ML estimates for known or invented materials (not calculations):

ML-r2SCAN predicts that one mercury and one gold atom with their lattice sites swapped in HgAuF$_{5}$ (space group P$\bar{1}$, triclinic) (charge: 0) has a formation energy of a close antisite pair of 1.3 eV.
ML-HSE06 gives ordered As$_{2}$Se$_{1.2}$S$_{1.8}$(201) (space group C2/m, monoclinic) (from the bulk band edges) a VBM depth below vacuum of 5.7 eV.
ML-r²SCAN with HSE06 band edges predicts that a vacant Rb site in RbLaSnSe$_{3}$ (space group P2$_{1}$/m, monoclinic) (Δμ at the growth limit of lowest defect ΔH$_{f}$) (remark: further charges may be stable) has a midgap formation energy of 0.3 eV.
ML-HSE06 on a learned potential's paths predicts that O migration by the vacancy mechanism in BaCu2(PO4)2 (space group P-1) (charge: -2, path: the easiest) has a migration energy barrier of 0.7 eV.
ML-r2SCAN gives a neutral Zr vacancy in Zr6InSb2 (space group P-62m) (Zr-rich) an E$_{f}$ of 2.3 eV.
ML-r²SCAN+rVV10 with HSE06 band edges predicts that I-42m Cu2CdSnS4(001) on R-3m NaYS2(10-14) has a VBO (Cu$_{2}$CdSnS$_{4}$ − NaYS$_{2}$) of 0.8 eV.
ML-r²SCAN+rVV10 gives BiTa$_{2}$S$_{4}$ (space group R32, rhombohedral) an unscreened plasma frequency of 2.8 eV.
ML-r2SCAN gives La4AuN4Cl3 (space group Amm2, no. 38) an effective mass of a hole (m*$_{h}$) of 1.6 m₀.
ML-r²SCAN+rVV10 predicts that NaCuAl$_{4}$As$_{2}$ (space group R$\bar{3}$m, rhombohedral) (remark: without LO-TO splitting) has a highest Γ-point phonon frequency of 363 cm-1.
ML-r2SCAN gives Ca23Hf4TaO32 (space group Cmmm) a shear modulus of elasticity of 72 GPa.
ML-HSE06 gives BaTi(SO$_{4}$)$_{3}$ (space group P1, triclinic) an estimated E$_{g}$ of 4.1 eV.
ML-PBEsol+SOC gives HfAl$_{2}$VPt$_{2}$ (space group R3m, rhombohedral) a resistivity ρ at 300 K of 72 μΩ·cm.